Estimates for ideal, clean interfaces

crystal; functional; remark; work of separation W_sep [J/m²]
YNi2 (100) (Fd-3m)/Ti3O (10-11) (P-31c) stack; ML-r²SCAN+rVV10; -; 3.74
Ti2GaC (0001) (P6_3/mmc)/AgScO2 (01-12) (R-3m) stack; ML-r²SCAN+rVV10; this method failed a lab check: work of separation; 3.46
TiH2 (112) (I4/mmm)/Nb (110) (Im-3m) stack; ML-r²SCAN+rVV10; -; 2.92
K2Pt (110) (Fm-3m)/GdAlO3 (001) (Pnma) stack; ML-r²SCAN+rVV10; -; 0.9
AlAs (111)B (F-43m)/RbHoS2 (0001) (R-3m) stack; ML-r²SCAN+rVV10; -; 0.52
Ru (10-11) (P6_3/mmc)/ScCl3 (0001) (R-3) stack; ML-r²SCAN+rVV10; this method failed a lab check: work of separation; 0.4
CrB (010) (Cmcm)/SrTiO3 (110) (Pm-3m) stack; ML-r²SCAN+rVV10; this method failed a lab check: work of separation; 1.87
LaRh (010) (Cmcm)/Co2MnGe (110) (Fm-3m) stack; ML-r²SCAN+rVV10; -; 2.5
P6/mmm MgB2(10-11) on Pm-3m TbZn(110); ML-r²SCAN+rVV10; -; 2.36
Cu3Sn (100) (Pmmn)/HfRu (110) (Pm-3m) stack; ML-r²SCAN+rVV10; -; 3.28
Cr5B3 (001) (I4/mcm)/Nb3Au (100) (Pm-3n) stack; ML-r²SCAN+rVV10; -; 5.38
PtF4 (100) (Fdd2)/WS2 (0001) (P6_3/mmc) stack; ML-r²SCAN+rVV10; -; 0.54
Na (100) (Im-3m)/Ti3Al (0001) (P6_3/mmc) stack; ML-r²SCAN+rVV10; -; 1.16
Pd16S7 (110) (I-43m)/MoC (10-10) (P-6m2) stack; ML-r²SCAN+rVV10; -; 3.08
P-6m2 MoP(10-11) on P-3m1 SrMg2N2(0001); ML-r²SCAN+rVV10; this method failed a lab check: work of separation; 1.99
Al (111) on TiSi2 (010) (C54 structure); ML-r²SCAN+rVV10; this method has passed no lab check, and failed one on pairs that react; 2.33